Predictions of a model fitted to DFT for known or invented materials (not simulated directly).

formula & method & remark & hole barrier [eV] \\
\hline
LaSi on AlGaN2(10-10) & ML-r2SCAN with HSE06 band edges & this method failed a lab check & 2.54 \\